a (10-10)-oriented H15C18N5O2 surface (P6322) was studied in ML-r²SCAN+rVV10, where its surface energy equals 0.11 J/m².
Within ML-DFT-r2SCAN, a (114)-oriented Co7SnSi2 surface (I4/mmm) is found to have a work function Φ of 4.71 eV.
Within ML-HSE06 + spin-orbit coupling, the InxGa1−xAs (x = 0.3125)/In0.25Ga0.75As0.75P0.25 interface, (110) orientation, at the in-plane lattice constant of GaAs (remark: this method failed a lab check) is found to have a CBO (second layer − the first layer) of 0.17 eV.
Sr3Sn9Os4W8O36 (P4/mmm) was studied in ML-r²SCAN+U, where its shear modulus equals 71 GPa.
the Al0.375Ga0.625As0.5625Sb0.4375/GaAs1−xSbx (x = 0.9375) interface, (001) orientation, at the in-plane lattice constant of InP was studied in ML-HSE06 + spin-orbit coupling (remark: this method failed a lab check), where its VBO (first layer − the second layer) equals -0.62 eV.
Within ML-r²SCAN+rVV10, amorphous TiO2–Sc2O3 (91.3 mol% TiO2, 8.7 mol% Sc2O3) (remark: a learned potential made the glass) is found to have a mass density ρ_m of 3.94 g/cc.
Within ML-r²SCAN+rVV10 with HSE06 band edges, a film of orthorhombic Ni2Ge(100) on cubic Rb2PbCl6(111) (remark: this method failed a lab check) is found to have an n-type barrier height of -0.13 eV.
Within ML-DFT-r2SCAN, gallium arsenate (C2/m) is found to have an optical dielectric constant of 3.56.
Within ML-HSEsol, Cu15HgTe8S8 (C2) is found to have a ΔE_f of -0.18 eV atom⁻¹.
Within ML-HSE06 + spin-orbit coupling, the In0.8125Al0.125Ga0.0625As/InxAl1−xAs (x = 0.625) interface, (001) orientation, at the in-plane lattice constant of In0.3125Al0.6875As (remark: this method failed a lab check) is found to have a VBO (first layer − the second layer) of 0.19 eV.
Within ML-DFT-r2SCAN, Mo6Co5Al7 (Amm2) is found to have an estimated band-gap energy of 0.00 eV.
the CuRe/amorphous HfSiO4 interface was studied in ML-DFT-r2SCAN (remark: a learned potential made the glass; this method failed a lab check), where its metal gate effective work function equals 4.24 eV.